Estimates, from a fitted model

Columns: ML-estimated atomic volume Ω [Å^3]; ML-estimated thermal conductivity [W/(cm K)]; ML-estimated rigidity modulus [GPa]
Sc6S2Rh = 19.4, 0.0328, 38.2
Nb3Se3I10Br = 35, 0.0059, 9.6
BCl3H9Mo6P = 11.5, 0.065, 27.8
Er6BaTe7O24 = 15.6, 0.0124, 32.8
P6H6RhBrN2O2 = 14.9, 0.0191, 13.9
Dy2B5Os3 = 12.5, 0.141, 108
EuB2Ir3 = 13.7, 0.138, 116
CaReH4C4N2O4 = 12.1, 0.0219, 13.6
monoclinic LiAsWO6 (P21) = 11.5, 0.0359, 49.9
Ge2P2Zr5 = 18.2, 0.062, 83
C4H6PN2IF6 = 12.8, 0.0127, 4.74
Cu15MnGe6S23 = 18.7, 0.0254, 29.7
Pd1.8Mg0.2Sn = 16.9, 0.149, 37.7
ZnTe3Br7 = 34, 0.0065, 7.2
AlNaSiH2O5 = 10.5, 0.0260, 36.7
Al2Li2RbB3O9 = 11.6, 0.0248, 33.4
Ca0.8La0.2Cu4Al8 = 15.8, 0.380, 62
Bi3Ca4NaO9 = 15.8, 0.0146, 33.5
Ag4TaK2SbO8 = 15.4, 0.0088, 31.3
monoclinic LaCdClO2 (P21/m) = 17.8, 0.0237, 32.4
monoclinic Mg2Li3P5O16 (P2/c) = 11.1, 0.0273, 45.4
MnSiRb5Cl3S5 = 30, 0.0067, 9.4
SnAlBaH = 24, 0.0383, 30.0
Y4FeB13 (P4/mnc) = 10.8, 0.107, 145
Nd2SeGe2 = 24, 0.075, 44.1
BeCs4Sb2 = 46, 0.0063, 5.4
Rb2PdSe1.6O0.4 = 28, 0.0103, 14.5
LaNdGaBAu3 = 20, 0.098, 32.9
Ta6Ba3O6N8 = 13.9, 0.0331, 85
Rb2CoP2H6O8 (C2/m) = 12.2, 0.0138, 16.3
Si3C3RuN2O9 = 16.1, 0.057, 19.2
RbCsI4 = 49, 0.00379, 4.09